Values estimated by a neural network for known or invented materials:

ML-r2SCAN+rVV10 run on amorphous Ta0.5Lu0.5O2 (remark: a learned potential made the glass) finished: mean bond length = 2.122 angstrom
ML-r2SCAN+rVV10 run on amorphous aluminum silicon yttrium oxynitride (Al0.49Si0.4Y0.11O1.016N0.456) (remark: a learned potential made the glass) finished: mean bond length = 1.859 angstrom
ML-r2SCAN+rVV10 run on amorphous Te0.83Al0.1Ti0.07Ox (remark: a learned potential made the glass) finished: mean bond length = 1.932 angstrom
ML-r2SCAN run on amorphous Co0.62Y0.38 (remark: a learned potential made the glass) finished: mean bond length = 2.926 angstrom
ML-r2SCAN run on amorphous Fe0.48Al0.22Zr0.16P0.14 (remark: a learned potential made the glass) finished: mean bond length = 2.709 angstrom
ML-r2SCAN+rVV10 run on amorphous Zr0.45Ba0.31Si0.24O1.69 (remark: a learned potential made the glass) finished: mean bond length = 2.314 angstrom
ML-r2SCAN+rVV10 run on amorphous H0.43P0.39Co0.18 (2.428 g/cc) (remark: a learned potential made the glass) finished: mean bond length = 2.035 angstrom
ML-r2SCAN+rVV10 run on amorphous Mg0.38Al0.27Si0.24Sc0.11O1.43 (remark: a learned potential made the glass) finished: mean bond length = 1.894 angstrom
ML-r2SCAN+rVV10 run on amorphous Se0.5Te0.43As0.07 (remark: a learned potential made the glass) finished: mean bond length = 2.584 angstrom
ML-r2SCAN+rVV10 run on amorphous Nb0.38Te0.36Al0.26O2.06 (remark: a learned potential made the glass) finished: mean bond length = 1.910 angstrom
ML-r2SCAN+rVV10 run on amorphous Si56Ge20Al13In11 oxide (remark: a learned potential made the glass) finished: mean bond length = 1.736 angstrom
ML-r2SCAN+rVV10 run on amorphous silicon calcium oxynitride (Si0.72Ca0.28O1.067N0.436) (remark: a learned potential made the glass) finished: mean bond length = 1.954 angstrom
ML-r2SCAN run on amorphous Mn0.69P0.24Fe0.07 (remark: a learned potential made the glass) finished: mean bond length = 2.639 angstrom
ML-r2SCAN+rVV10 run on amorphous C71H22Si7 (mass density 2.274 g cm⁻³) (remark: a learned potential made the glass) finished: mean bond length = 1.554 angstrom
ML-r2SCAN+rVV10 run on amorphous H0.53Co0.47 (1.948 g/cc) (remark: a learned potential made the glass) finished: mean bond length = 2.040 angstrom
ML-r2SCAN+rVV10 run on amorphous Hf59Y24Al17 oxide (remark: a learned potential made the glass) finished: mean bond length = 2.123 angstrom
ML-r2SCAN+rVV10 run on amorphous Ta56Zr44 oxide (remark: a learned potential made the glass) finished: mean bond length = 2.046 angstrom
ML-r2SCAN+rVV10 run on amorphous Te0.55Ag0.27Se0.18 (remark: a learned potential made the glass) finished: mean bond length = 2.818 angstrom
ML-r2SCAN+rVV10 run on amorphous S0.62Sb0.19As0.19 (remark: a learned potential made the glass) finished: mean bond length = 2.383 angstrom
ML-r2SCAN+rVV10 run on amorphous As28Te72 (remark: a learned potential made the glass) finished: mean bond length = 2.716 angstrom
ML-r2SCAN+rVV10 run on amorphous boron phosphorus oxynitride (B0.66P0.34O0.92N0.613) (remark: a learned potential made the glass) finished: mean bond length = 1.518 angstrom
ML-r2SCAN+rVV10 run on amorphous Al0.53Zn0.47O1.27 (remark: a learned potential made the glass) finished: mean bond length = 1.878 angstrom
ML-r2SCAN+rVV10 run on amorphous Zr61Y39 oxide (remark: a learned potential made the glass) finished: mean bond length = 2.201 angstrom
ML-r2SCAN+rVV10 run on amorphous Si54S46 (remark: a learned potential made the glass) finished: mean bond length = 2.244 angstrom
ML-r2SCAN run on amorphous Fe0.61B0.22Hf0.1Zr0.07 (remark: a learned potential made the glass) finished: mean bond length = 2.562 angstrom
ML-r2SCAN run on amorphous Nb0.53Ta0.47 (remark: a learned potential made the glass) finished: mean bond length = 3.008 angstrom
ML-r2SCAN+rVV10 run on amorphous silicon yttrium aluminum oxynitride (Si0.53Y0.34Al0.13O0.225N1.026) (remark: a learned potential made the glass) finished: mean bond length = 2.038 angstrom
ML-r2SCAN+rVV10 run on amorphous Ge36As28S36 (remark: a learned potential made the glass) finished: mean bond length = 2.377 angstrom
ML-r2SCAN+rVV10 run on amorphous C-N-Si (7 at.% N and 5 at.% Si, balance C, 2.709 g/cc) (remark: a learned potential made the glass) finished: mean bond length = 1.508 angstrom
ML-r2SCAN+rVV10 run on amorphous Hf0.74Pb0.14Al0.12O1.8 (remark: a learned potential made the glass) finished: mean bond length = 2.132 angstrom
ML-r2SCAN+rVV10 run on amorphous Se0.9Ag0.06As0.04 (remark: a learned potential made the glass) finished: mean bond length = 2.440 angstrom
ML-r2SCAN+rVV10 run on amorphous Ge0.72Zr0.18Al0.05Bi0.05O1.95 (remark: a learned potential made the glass) finished: mean bond length = 1.873 angstrom